Estimates, from a fitted model

For each compound: ML-estimated energy of formation [eV atom⁻¹]; ML-estimated indentation hardness [HV]; ML-estimated total thermal conductivity [W/(m K)]
GaAs0.99N0.01 | -0.40, 694, 22.2
KN | -0.13, 108, 2.68
Pbca CaH6SO7 | -1.59, 126, 1.21
CaCo | 0.02, 186, 13.0
Rb7C10 | 0.06, 159, 2.31
Lu7Ag3Mo6O30 | -2.60, 664, 1.75
Ru0.3Pt0.7O2 | -0.73, 1305, 27.9
MnH4 | 0.01, 290, 8.6
H3WN3 | -0.15, 270, 3.72
Si2Er3 | -0.84, 582, 3.91
Mg2Mn2I2O9 | -1.70, 428, 1.71
NbOF3 | -3.13, 448, 2.07
O4SSr2 | -2.71, 360, 2.02
Mn4Si11 (#2) | -0.23, 1127, 8.0
AgF4 | -0.91, 178, 2.34
Cs4CdBr6 | -1.86, 43.7, 0.391
indium trichloride | -1.40, 69, 1.69
Sb8Se9 | -0.23, 105, 0.97
LuCu | -0.24, 229, 43.2
NaLi7Ti2O8 | -2.61, 497, 2.44
FeClS | -0.81, 261, 4.95
Fd-3m LuEu2 | -0.07, 35.2, 2.92
TiO7Cl2 | -0.79, 230, 1.88
CoBi (#194) | 0.10, 401, 17.4